Predictions of a model fitted to DFT for real and hypothetical materials (not simulated directly):

Calculations on Te on O's site in Cd3SiO5 (P4/nmm) with ML-r2SCAN with HSE06 band edges (remark: further charges may be stable) yield an E(0/+1) - E_VBM of 1.53 eV.

Calculations on MgPd6Cu5 (Cmmm) with ML-r2SCAN yield an E_form of -0.25 eV/atom.

With ML-r2SCAN+rVV10, we obtain for a-Zr0.52Ti0.26Sn0.22O0.8N0.8 (remark: a learned potential made the glass) a formation energy of -2.25 eV/atom.

Calculations on Ni2In on 6H-SiC(000-1) with ML-r2SCAN with HSE06 band edges (remark: this method failed a lab check) yield an electron barrier height of 1.16 eV.

With ML-r2SCAN+rVV10, we obtain for monoclinic C12H14CdN4O7S (Cc, monoclinic) an electron effective mass of 10.0 m₀.

Calculations on orthorhombic gold magnesium lanthanum telluride AuMgLaTe3 (C222, orthorhombic) with ML-HSE06 yield a predicted band-gap energy of 1.32 eV.

With ML-r2SCAN+rVV10, we obtain for the (01-12) surface of trigonal barium antimonide Ba3Sb2 (P-3m1, trigonal) an IP of 3.12 eV.

Calculations on monoclinic Ge3In2O11Si (Cm, monoclinic) with ML-r2SCAN yield an effective mass of a hole (m*h) of 5.4 m₀.

Calculations on the hexagonal MnSb(10-11)/cubic HfPdSn(110) interface with ML-r2SCAN+rVV10 (remark: this method failed a lab check) yield an ideal work of separation (W_sep) of 2.33 J/m2.

With ML-r2SCAN, we obtain for tetragonal ClO3Sn2Y (P4/nmm, tetragonal) an effective mass of a hole (m*h) of 0.83 m₀.

With ML-r2SCAN, we obtain for a-Ge8As19Se73 (remark: a learned potential made the glass) a low-frequency dielectric constant of 9.2.

Calculations on amorphous Bi75Al21Si4 oxynitride with 35% N with ML-r2SCAN+rVV10 (remark: a learned potential made the glass) yield a modulus of elasticity of 61 GPa.

Calculations on a Sb-on-Zr substitution (Sb(Zr)) in monoclinic zirconium fluoride ZrF4 (P21/c, monoclinic) (in the growth that favours it most) with ML-r2SCAN with HSE06 band edges (remark: further charges may be stable) yield a formation energy with the Fermi level at midgap of 0.62 eV.

With ML-r2SCAN, we obtain for a Ta3B4 contact to InGaP2(001) an interfacial energy of 1.35 J/m2.

With ML-HSE06, we obtain for a S-on-Cd antisite (S(Cd)) in monoclinic CdK4S7Si2 (Cc, monoclinic) (remark: further charges may be stable) an E(−1/0) - E_VBM of 1.85 eV.

With ML-r2SCAN+rVV10 with HSE06 band edges, we obtain for the Rh(111)/β-NaFeO2-structured MgSiN2(010) interface an electron barrier height of 3.20 eV.